Surrogate-model predictions (not first-principles results).

## BiNb5(PO4)6 (space group P1)
ML-r2SCAN+U results
hole mass: 12 m₀

## Ag5Au4 (space group Pbcn)
ML-DFT (r2SCAN) results
remark: without LO-TO splitting
highest phonon wavenumber at q = 0 (without LO–TO splitting): 169 cm⁻¹

## TeSe2 (space group R-3m), point defect Al_Te
ML-hybrid DFT (HSE06) results
remark: further charges may be stable
ε(0/−) − Ev: 0.0 eV

## film of cubic CdS (110) on Si (110)
ML-r2SCAN+rVV10 with HSE06 band edges results
valence band discontinuity ΔEv (positive if higher in CdS): -1.6 eV

## NiPO4 (space group Aea2)
ML-r2SCAN+U results
bulk modulus K: 46 GPa

## CuBe31Se32 (space group Cm)
ML-DFT (r2SCAN) results
hole mass: 1.5 m₀

## Ba2Mg4Al4V4O21(130) (space group Cmc21), from the bulk band edges
ML-hybrid DFT (HSE06) results
valence band maximum below the vacuum level: 5.7 eV

## ZrIrSb (space group F-43m)
ML-DFT (r2SCAN) results
bulk modulus K: 163 GPa

## Tl5S2I (space group I4/mcm), (100) surface, from the bulk band edges
ML-r2SCAN+rVV10 results
valence band maximum below the vacuum level: 4.2 eV

## BaNi(SO4)2 (space group R-3)
ML-r2SCAN+U and HSE06 results
static dielectric constant ε0: 8

## Ru2GaSb(110) (space group Pmc21)
ML-r2SCAN+rVV10 results
E_vac − EF: 4.7 eV

## CaMnSi2O6(120) (space group P21/c)
ML-DFT (r2SCAN) results
E_surf: 1.0 J/m^2

## HfSi3 on amorphous SiO2
ML-DFT (r2SCAN) results
remark: a learned potential made the glass; this method failed a lab check
gate electrode EWF: 4.2 eV

## HfS (space group Pnma)
ML-PBEsol + SOC results
ρ(300 K): 49 micro-ohm cm

## La4C2N5 (space group C2/m)
ML-hybrid DFT (HSE06) results
estimated bandgap energy: 0.0 eV

## LiYbV2O7 (space group P21/c)
ML-DFT (r2SCAN) results
modulus of rigidity: 35 GPa

## Pd3PtSbTe4 (space group P21)
ML-r2SCAN+rVV10 results
enthalpy of formation: -0.4 eV/atom

## Al6Co2PbS14 (space group R-3)
ML-r2SCAN+rVV10 results
bulk modulus K: 84 GPa

## AuAs3 (space group I4/mmm), (101) surface
ML-DFT (r2SCAN) results
E_surf: 0.4 J/m^2

## ordered MgTe0.5S0.5(001) (space group I-42d), from the bulk band edges
ML-hybrid DFT (HSE06) results
valence band maximum below the vacuum level: 6.8 eV

## YB2 deposited on InAs (001)
ML-r2SCAN with HSE06 band edges results
remark: this method failed a lab check
Schottky barrier height for electrons: -0.5 eV

## Mn2Ge (space group Fm-3m), point defect Ge_i
ML-r2SCAN with HSE06 band edges results
remark: further charges may be stable
ε(+/0) − Ev: 0.6 eV

## crystalline MoScN2/a-Al2O3 stack, interfacial oxygen 2 nm⁻²
ML-DFT (r2SCAN) results
remark: a learned potential made the glass; this method failed a lab check
gate electrode EWF: 4.8 eV

## Ba2In5As5 (space group Pnma), point defect Se_As
ML-r2SCAN+rVV10 with HSE06 band edges results
remark: further charges may be stable
ε(+/0) − Ev: 0.5 eV

## ErAgAsH (space group P3m1)
ML-DFT (r2SCAN) results
electron band mass: 0.4 m₀

## amorphous SiO2/HfO2 with a mixed-oxide dipole layer (75% Ge, 25% Zr)
ML-DFT (r2SCAN) results
remark: a learned potential made the glass; this method failed a lab check; the HfO2 is largely crystalline
Vth change: -0.08 V

## Cu alloyed with Ti (T = 700 K)
ML-DFT (r2SCAN) results
free energy of solute segregation to grain boundaries: -0.4 eV

## Na2Te (space group Fm-3m), point defect N_Te
ML-r2SCAN with HSE06 band edges results
remark: further charges may be stable
ε(0/−) − Ev: 2.2 eV

## amorphous Sb24Zr7Se55S14
ML-r2SCAN+rVV10 results
remark: a learned potential made the glass
volumetric mass density: 4.8 g cm⁻³

## MgI2·2H2O (space group C2/m)
ML-DFT (r2SCAN) results
modulus of rigidity: 7 GPa

## junction between InAlAs (In fraction 0.8125) and Al0.625Ga0.375As0.6875P0.3125 grown on GaP0.625Sb0.375(001)
ML-HSE06 + SOC results
remark: this method failed a lab check
valence band discontinuity ΔEv (positive if higher in In0.8125Al0.1875As): 0.5 eV

## RbAgTe4 (space group P212121), (001) surface, from the bulk band edges
ML-r2SCAN+rVV10 results
valence band maximum below the vacuum level: 4.2 eV